Properties predicted by machine learning:

Q: What does ML-r2SCAN meta-GGA give for Si5Pt5Ga2 in C2/m?
A: The DOS(EF) (with SOC) is 0.260 per eV per atom.

Q: What does ML-r2SCAN+rVV10 shifted to the HSE06 gap give for LaKSiSe4 in P21?
A: The birefringence Δn at 589 nm is 0.122.

Task: estimate the ML-r2SCAN meta-GGA result for Mg2Hf3Ge10 in Fm-3m.
Answer: magnetic moment per atom 0.000 μB/atom

Task: estimate the ML-r2SCAN meta-GGA result for Pd5FeP in P4/mmm.
Answer: ε2 at 633 nm 31.5